ML estimates for possibly hypothetical materials (not first-principles results):

We ran ML-DFT (r2SCAN) on Rh3NiY2Sb4 in P-4m2, No. 115 and found that its imaginary dielectric function ε2 (interband only) at 3 eV is 10.